Surrogate-model predictions

a MgPd (110)/RbI (110) junction was studied in ML-predicted r²SCAN+rVV10 (remark: this method failed a lab check: work of separation), where its interfacial work of separation equals 0.4 J/m².

Within ML-predicted r²SCAN+rVV10, Mo(110) on TaN(10−11) (ε-TaN structure) (remark: this method has passed no lab check, and failed one on pairs that react) is found to have an interfacial work of separation of 4.1 J/m².

Within ML-predicted r²SCAN+rVV10, a Nb4AlC3 (0001)/PdF4 (010) junction (remark: this method failed a lab check: work of separation) is found to have an interfacial work of separation of 7.2 J/m².

Within ML-predicted r²SCAN+rVV10, a WB (001)/YCuS2 (100) junction (remark: this method failed a lab check: work of separation) is found to have an interfacial work of separation of 1.2 J/m².

Within ML-predicted r²SCAN+rVV10, a Zn (10-10)/ZnAs (100) junction (remark: this method failed a lab check: work of separation) is found to have an interfacial work of separation of 0.8 J/m².

a RbAu (110)/KO (110) junction was studied in ML-predicted r²SCAN+rVV10, where its interfacial work of separation equals 0.4 J/m².

Within ML-predicted r²SCAN+rVV10, the Sb (0001)–Ti2N (101) interface (remark: this method has passed no lab check, and failed one on pairs that react) is found to have an interfacial work of separation of 2 J/m².

Within ML-predicted r²SCAN+rVV10, an Au (100)/MoP (10-11) junction is found to have an interfacial work of separation of 2.7 J/m².